* Mg₄Se₃S (space group Pmn2₁, orthorhombic): ML-r2SCAN and r2SCAN+rVV10 electronic part of the relative permittivity (εel) 4.12
* YS (space group P213), (100) surface: ML-DFT (r2SCAN) work function Φ 2.38 eV
* glassy TaGeTiOx (Ta:Ge:Ti = 67:17:16): ML-r2SCAN+rVV10 (remark: a learned potential made the glass) elastic modulus (E) 89 GPa
* (001)-oriented Pd₈Ga surface (space group I4/mmm, tetragonal): ML-RPBE DFT (RPBE) adsorption energy for O* 1.42 eV
* ScPdCuTb₂ (space group P4/nmm, tetragonal): ML-DFT (r2SCAN) Drude plasma frequency 3.28 eV
* GeSb₂Se₄ (space group R3m, rhombohedral): ML-hybrid DFT (HSE06) predicted VBM–CBM gap 0.22 eV
* Mg₂B₂F₇ (space group P1̄, triclinic): ML-r2SCAN+rVV10 predicted VBM–CBM gap 2.49 eV
* K₂La₈O₈Te₅ (space group I4/mmm, tetragonal): ML-DFT (r2SCAN) predicted VBM–CBM gap 2.07 eV
* K6Ta2Mn3Ge6Se20 (space group Imm2): ML-r2SCAN and r2SCAN+rVV10 low-frequency dielectric constant 11.3
* a-Zr₀.₉Al₀.₁Se₁.₉₅/4H-SiC: ML-r2SCAN with hybrid band edges (remark: a learned potential made the glass; this method failed a lab check) ΔEc (Zr₀.₉Al₀.₁Se₁.₉₅ minus 4H-SiC) 0.20 eV
* Ti13W2O32 (space group Fmmm): ML-r2SCAN+rVV10 valence-band hole effective mass 2.18 mₑ
* Cr3SiO4 (space group C2): ML-hybrid DFT (HSE06) predicted VBM–CBM gap 1.61 eV
* La₂BN₃ (space group C2/m, monoclinic): ML-DFT (r2SCAN) predicted VBM–CBM gap 1.31 eV
* Ag₂Sb₂OSeF₈ (space group P1, triclinic): ML-r2SCANh formation energy from the elements -1.84 eV atom⁻¹
* Mg₂SnSiP₄ (space group I4̄, tetragonal), arsenic replacing tin: ML-r2SCAN with HSE06 band edges (remark: further charges may be stable) charge-state transition level (0/+1) referenced to the VBM 1.61 eV
* IrPTe (space group Pbca), C on P's site, in the growth that favours it most: ML-r2SCAN with HSE06 band edges (remark: further charges may be stable) ΔHf (EF = E_VBM + Eg/2) 3.14 eV
* Ga₅FeSbPtI₃ (space group R3, rhombohedral): ML-DFT (r2SCAN) G 18.7 GPa
* PdPtC (space group R-3m), (10-14) surface: ML-DFT (r2SCAN) specific surface energy 1.25 J m⁻²
* a-SiO₂/a-HfO₂ interface with AlO_x interlayer (Al dose 3.6×10¹⁴ cm⁻²): ML-DFT (r2SCAN) (remark: a learned potential made the glass; this method failed a lab check; the HfO2 is largely crystalline) threshold-voltage change (ΔVTH) 0.200 V
* PtN2O6 (space group Pmna), (001) surface, from the bulk band edges: ML-hybrid DFT (HSE06) IP 8.01 eV
* AlSi2As (space group I-42d): ML-hybrid DFT (HSE06) predicted VBM–CBM gap 1.20 eV
* Si/ZnCdS (43.75% Zn) heterojunction, pseudomorphic on GaAs(001): ML-HSE06 + spin-orbit coupling (remark: this method failed a lab check) VBO (Si − Zn₀.₄₃₇₅Cd₀.₅₆₂₅S) 1.33 eV
* Tb2MgAg6Sb2S10 (space group Pna21): ML-r2SCAN+rVV10 direction-averaged phonon thermal conductivity of the isotopically pure crystal at room temperature from the Boltzmann transport equation with r2SCAN 0.44 W m⁻¹ K⁻¹
* RuO₂ (101)–Zn (0001) interface: ML-r2SCAN+rVV10 (remark: this method failed a lab check) work of separation 1.39 J m⁻²
* BeTe (001) with a ReSi overlayer: ML-DFT (r2SCAN) interface energy per unit area 1.80 J m⁻²
* Ce₃In₃TiO₈ (space group C2/m, monoclinic): ML-r2SCAN+rVV10 (remark: without LO-TO splitting) highest phonon wavenumber at q = 0 (without LO–TO splitting) 623 cm^-1
* KSrHfSbO₆ (space group F4̄3m, cubic): ML-DFT (r2SCAN) predicted VBM–CBM gap 4.53 eV
* SrFe2Se3 (space group Pmc21): ML-r2SCAN+rVV10 valence-band hole effective mass 5.1 mₑ
* Ba₉In₄Sb₂Te₁₀S₂ (space group P1, triclinic): ML-r2SCAN and r2SCAN+rVV10 low-frequency dielectric constant 13.9
* amorphous Se75Ti25 oxide: ML-r2SCAN+rVV10 (remark: a learned potential made the glass) energy of formation from the elements -1.60 eV atom⁻¹
* BiAsO₄ (bismuth orthoarsenate) (space group P3₁21, trigonal), (101̄3) slab: ML-DFT (r2SCAN) specific surface energy 0.56 J m⁻²
* a-SiO₂/a-HfO₂ (oxide layer: 75% Ge + 25% Mo): ML-DFT (r2SCAN) (remark: a learned potential made the glass; this method failed a lab check; the HfO2 is largely crystalline) threshold-voltage change (ΔVTH) -0.145 V